Surrogate-model predictions

Within surrogate r2SCAN+rVV10, WSi$_2$ (110) (I4/mmm) on a Pt (100) (Fm$\bar{3}$m) substrate is found to have an ideal work of separation (W$_{sep}$) of 4.98 J m⁻².
Within surrogate r2SCAN+rVV10, Fm-3m VN(100) on Pnma Sb2Se3(101) (remark: this method failed a lab check: work of separation) is found to have an ideal work of separation (W$_{sep}$) of 0.68 J m⁻².
PdGe (011) (Pnma) on a CdBr$_2$ (0001) (P6$_3$mc) [4H polytype] substrate was studied in surrogate r2SCAN+rVV10 (remark: this method failed a lab check: work of separation), where its ideal work of separation (W$_{sep}$) equals 0.3 J m⁻².
Within surrogate r2SCAN+rVV10, BN (0001) (P6$_3$/mmc) on a SmSI (0001) (R$\bar{3}$m) substrate is found to have an ideal work of separation (W$_{sep}$) of 0.22 J m⁻².
Within surrogate r2SCAN+rVV10, Fm-3m Cu(111) on C2/m Ga4GeO8(20-1) (remark: this method failed a lab check: work of separation) is found to have an ideal work of separation (W$_{sep}$) of 0.71 J m⁻².
Within surrogate r2SCAN+rVV10, Co$_2$FeAl (111) (Fm$\bar{3}$m) on an YZn (100) (Pm$\bar{3}$m) substrate is found to have an ideal work of separation (W$_{sep}$) of 3.9 J m⁻².
Within surrogate r2SCAN+rVV10, PrPt$_2$ (111) (Fd$\bar{3}$m) on a Hf$_2$Si (001) (I4/mcm) substrate is found to have an ideal work of separation (W$_{sep}$) of 3.67 J m⁻².
Th (100) (Fm$\bar{3}$m) on a LaRh$_2$ (110) (Fd$\bar{3}$m) substrate was studied in surrogate r2SCAN+rVV10, where its ideal work of separation (W$_{sep}$) equals 3.66 J m⁻².
Within surrogate r2SCAN+rVV10, YCu$_5$ (10$\bar{1}$0) (P6/mmm) on a NaCl (100) (Fm$\bar{3}$m) substrate (remark: this method failed a lab check: work of separation) is found to have an ideal work of separation (W$_{sep}$) of 0.55 J m⁻².
Within surrogate r2SCAN+rVV10, Pm-3m HoRh(110) on Fm-3m Na2S(110) (remark: this method failed a lab check: work of separation) is found to have an ideal work of separation (W$_{sep}$) of 1.25 J m⁻².
Within surrogate r2SCAN+rVV10, a NiAl (110) coating on ReO$_3$ (110) (remark: this method has passed no lab check, and failed one on pairs that react) is found to have a separation work of 1.22 J m⁻².
Fd-3m HfW2(100) on Fd-3m Bi2Ir2O7(100) was studied in surrogate r2SCAN+rVV10, where its ideal work of separation (W$_{sep}$) equals 5.85 J m⁻².
Within surrogate r2SCAN+rVV10, PbSe (111) (Fm$\bar{3}$m) on a WSe$_2$ (0001) (P6$_3$/mmc) substrate is found to have an ideal work of separation (W$_{sep}$) of 0.28 J m⁻².
VTc (110) (Pm$\bar{3}$m) on a MgAg (100) (Pm$\bar{3}$m) substrate was studied in surrogate r2SCAN+rVV10, where its ideal work of separation (W$_{sep}$) equals 2.66 J m⁻².
Within surrogate r2SCAN+rVV10, AgLaOS (001) (P4/nmm) on an AlInAs$_2$ (112) (P$\bar{4}$m2) [zincblende (110)] substrate is found to have an ideal work of separation (W$_{sep}$) of 0.97 J m⁻².
Fe$_4$N (110) (Pm$\bar{3}$m) on a Mo$_3$B$_2$ (110) (P4/mbm) substrate was studied in surrogate r2SCAN+rVV10, where its ideal work of separation (W$_{sep}$) equals 5.27 J m⁻².